| compound | symmetry | system | theory | activation energy for migration [eV] |
|---|---|---|---|---|
| MgTiO3 | Pm-3m | O migration by the vacancy mechanism, charge: -2, path: the easiest | ML-r2SCAN on a learned potential's paths | 0.5 |
| ZnCu2O2 | I41/amd | Cu migration by the vacancy mechanism, charge: 1, path: the easiest | ML-HSE06 on a learned potential's paths | 0.6 |
| Ag2CdSiTeSe3 | Cm | Ag migration by the interstitial mechanism, charge: 1, path: the easiest | ML-HSE06 on a learned potential's paths | 0.2 |
| KNaC2 | Pnma | Na vacancy migration, ion charge: 3, path: the easiest | ML-HSE06 on a learned potential's paths | 0.4 |
| Zr5Sb3 | P63/mcm | Zr vacancy migration, path: the easiest | ML-r2SCAN on a learned potential's paths | 1.6 |
| Dy2Hf2O7 | Fd-3m | O migration by the vacancy mechanism, charge: -2, path: the easiest | ML-r2SCAN on a learned potential's paths | 0.7 |
| Cu7Se4 | Cmm2 | Se migration by the interstitial mechanism, path: the easiest | ML-r2SCAN on a learned potential's paths | 0.4 |
| Ca20La3Ga48N7 | Ama2 | Ga vacancy migration, path: the easiest | ML-r2SCAN on a learned potential's paths | 0.7 |
| As2Se3 | R-3m | As migration by the vacancy mechanism, charge: 2, path: the easiest | ML-HSE06 on a learned potential's paths | 0.9 |
| SrTiO3 | Pnma | O vacancy migration, ion charge: -2, path: the easiest | ML-r2SCAN on a learned potential's paths | 0.5 |
| NaLi3TiTeSe3 | Pnma | Ti migration by the vacancy mechanism, charge: 2, path: the easiest | ML-HSE06 on a learned potential's paths | 1.0 |
| Yb2Tl6P6S15 | R-3m | interstitial S (S_{i}) diffusion, path: the easiest | ML-r2SCAN+rVV10 on a learned potential's paths | 0.8 |